monoclinic VGaB$_3$Pd$_{15}$ (Cc, monoclinic) was studied in ML-DFT (r2SCAN), where its elastic shear modulus equals 53 GPa. tetragonal CdGaAlS$_4$ (I$\bar{4}$, tetragonal) was studied in ML-DFT (r2SCAN), where its bulk modulus B equals 43 GPa. the (110) orthorhombic NbMo$_2$Al surface (Ama2, orthorhombic) was studied in ML-DFT (r2SCAN), where its surface energy equals 2.7 J/m^2. tetragonal ZrMnAs$_2$ (P4/nmm, tetragonal) was studied in ML-DFT (r2SCAN), where its bulk modulus B equals 101 GPa. Within ML-r²SCANh, CsNaRu2O8 (C2/m) is found to have a static ε$_r$ of 6.2. Ca2GaSn3 (Fmmm) was studied in ML-DFT (r2SCAN), where its ω$_p$ equals 4.5 eV. A single Cd ↔ In site swap in tetragonal CsCdIn$_3$ (I4mm, tetragonal) (charge: 0) was studied in ML-DFT (r2SCAN), where its site-exchange energy for two neighboring atoms equals 0.0 eV. Within ML-DFT (r2SCAN), Ca2TmTaTi6Mn3O24 (P21/c) (at 300 K) is found to have an isotopically pure lattice thermal conductivity of 4 W/mK. Antisite phosphorus on the antimony sublattice in orthorhombic SbO(PO$_4$) (P2$_1$2$_1$2$_1$, orthorhombic) was studied in ML-r²SCAN with HSE06 band edges (remark: further charges may be stable), where its donor level (0/+1) above E$_v$ equals 1.2 eV. A single gallium impurity atom in hexagonal palladium (P6/mmm, hexagonal) was studied in ML-DFT (r2SCAN), where its impurity solution energy relative to its pure element equals -2.0 eV. Within ML-DFT (r2SCAN), monoclinic Ca$_2$Ru$_2$Al$_3$ (C2/m, monoclinic) is found to have a formation energy per atom of -0.4 eV atom⁻¹. Within ML-r²SCAN+rVV10, amorphous Si83Sr17 oxynitride with 19% N (remark: a learned potential made the glass) is found to have a mass density ρ$_m$ of 2.9 g/cm^3.